| Compound | Theory | Remark | W_sep [J/m^2] |
|---|---|---|---|
| two-layer CuSeBr slab | ML-r²SCAN+rVV10 | this method failed a lab check | 0.303 |
| bilayer MnCr2Se4 | ML-r²SCAN+rVV10 | this method failed a lab check | 0.352 |
| two-layer Mg2Tl2Te5 slab | ML-r²SCAN+rVV10 | this method failed a lab check | 0.292 |
| two-layer InS slab | ML-r²SCAN+rVV10 | this method failed a lab check | 0.244 |
| two-layer VSe3 slab | ML-r²SCAN+rVV10 | this method failed a lab check | 0.369 |
| bilayer AgBiAs2S6 | ML-r²SCAN+rVV10 | this method failed a lab check | 0.310 |
| two-layer TaOBr2 slab | ML-r²SCAN+rVV10 | this method failed a lab check | 0.234 |
| two-layer HgPSe3 slab | ML-r²SCAN+rVV10 | this method failed a lab check | 0.272 |
| bilayer NbBr2Te3 | ML-r²SCAN+rVV10 | this method failed a lab check | 0.262 |
| two-layer Au2S3O10 slab | ML-r²SCAN+rVV10 | this method failed a lab check | 0.254 |
| two-layer Nb2PdTe6 slab | ML-r²SCAN+rVV10 | this method failed a lab check | 0.360 |
| two-layer NbNS slab | ML-r²SCAN+rVV10 | this method failed a lab check | 0.327 |
| bilayer InTeI | ML-r²SCAN+rVV10 | this method failed a lab check | 0.197 |
| two-layer MgAl2Te4 slab | ML-r²SCAN+rVV10 | this method failed a lab check | 0.226 |
| two-layer PdSeO3 slab | ML-r²SCAN+rVV10 | this method failed a lab check | 0.408 |
| bilayer TiCl2 | ML-r²SCAN+rVV10 | this method failed a lab check | 0.198 |
| two-layer BaPS4 slab | ML-r²SCAN+rVV10 | this method failed a lab check | 0.248 |
| two-layer TiSe slab | ML-r²SCAN+rVV10 | this method failed a lab check | 0.436 |
| two-layer Zr2SiAsTe2 slab | ML-r²SCAN+rVV10 | this method failed a lab check | 0.412 |
| two-layer VPS4 slab | ML-r²SCAN+rVV10 | this method failed a lab check | 0.246 |
| two-layer FeOCl slab | ML-r²SCAN+rVV10 | this method failed a lab check | 0.222 |
| two-layer OPd2Ti2 slab | ML-r²SCAN+rVV10 | this method failed a lab check | 0.420 |
| two-layer Fe3Se4 slab | ML-r²SCAN+rVV10 | this method failed a lab check | 0.378 |
| two-layer Li2WSe4 slab | ML-r²SCAN+rVV10 | this method failed a lab check | 0.205 |
| two-layer CoPtTe4 slab | ML-r²SCAN+rVV10 | this method failed a lab check | 0.720 |
| bilayer Ta2Pd3Te5 | ML-r²SCAN+rVV10 | this method failed a lab check | 0.355 |
| bilayer NbPtTe5 | ML-r²SCAN+rVV10 | this method failed a lab check | 0.350 |
| two-layer BiO2 slab | ML-r²SCAN+rVV10 | this method failed a lab check | 0.498 |
| two-layer BeI2 slab | ML-r²SCAN+rVV10 | this method failed a lab check | 0.175 |
| two-layer Cd2Al2Te5 slab | ML-r²SCAN+rVV10 | this method failed a lab check | 0.247 |
| two-layer TiGeSe slab | ML-r²SCAN+rVV10 | this method failed a lab check | 0.465 |
| two-layer CdInTlS4 slab | ML-r²SCAN+rVV10 | this method failed a lab check | 0.349 |